Formula, Space group, System, Theory, Remark, Result
Rb₂BaSnSe₄, No. 121, for T = 300 K, ML-r2SCAN+rVV10, -, monoisotopic lattice thermal conductivity 0.69 W m-1 K-1
TaN(100)/ML phosphorene junction, -, -, ML-r2SCAN+rVV10 with HSE06 band edges, this method failed a lab check, n-type Schottky barrier height 0.36 eV